Q: What does ML-r2SCAN meta-GGA give for YTh2Co6B6 (yttrium thorium cobalt boride) [P2/c]?
A: The room-temperature resistivity is 43.9 μΩ·cm.

Q: What does ML-r2SCAN meta-GGA give for GdMn2 intermetallic [Fd-3m]?
A: The room-temperature resistivity is 64 μΩ·cm.

Q: What does ML-r2SCAN meta-GGA give for La4NbCAs4 [I4/mmm]?
A: The room-temperature resistivity is 104 μΩ·cm.

Q: What does ML-r2SCAN meta-GGA give for HoAl4Be intermetallic [P6/mmm]?
A: The room-temperature resistivity is 13.1 μΩ·cm.

Q: What does ML-r2SCAN meta-GGA give for YNbAs2 (yttrium niobium arsenide) [Cccm]?
A: The room-temperature resistivity is 62 μΩ·cm.

Q: What does ML-GGA-PBEsol give for Nb2SnAl3 [P-4n2]?
A: The room-temperature resistivity is 43.2 μΩ·cm.

Q: What does ML-r2SCAN meta-GGA give for Hf2Zr2Si3 [C2/m]?
A: The room-temperature resistivity is 33.0 μΩ·cm.

Task: estimate the ML-r2SCAN meta-GGA result for TbNiC2 (terbium nickel carbide) [Amm2].
Answer: room-temperature resistivity 66 μΩ·cm

Q: What does ML-r2SCAN meta-GGA give for WIr2Al8 intermetallic [Immm]?
A: The room-temperature resistivity is 28.5 μΩ·cm.

Task: estimate the ML-r2SCAN meta-GGA result for La3IrAu intermetallic [Cmcm].
Answer: room-temperature resistivity 104 μΩ·cm

Q: What does ML-r2SCAN meta-GGA give for tricopper antimonide [Pnnm]?
A: The room-temperature resistivity is 17.9 μΩ·cm.

Task: estimate the ML-r2SCAN meta-GGA result for Ru3CP [Cmcm].
Answer: room-temperature resistivity 49 μΩ·cm

Task: estimate the ML-r2SCAN meta-GGA result for TiNbP2 [Amm2].
Answer: room-temperature resistivity 42.4 μΩ·cm

Task: estimate the ML-GGA-PBEsol result for Sc2TiRh3 intermetallic [P4/mmm].
Answer: room-temperature resistivity 16.0 μΩ·cm

Task: estimate the ML-r2SCAN meta-GGA result for AuIn2 intermetallic [Fd-3m].
Answer: room-temperature resistivity 9.7 μΩ·cm

Task: estimate the ML-r2SCAN meta-GGA result for HfLiSiAs [P4/mmm].
Answer: room-temperature resistivity 14.9 μΩ·cm